Values estimated by a neural network (not first-principles results).

ML-DFT-r2SCAN gives Na4AgInN2 (Amm2) a percentage of solar radiation absorbed by an opaque slab of 61 %.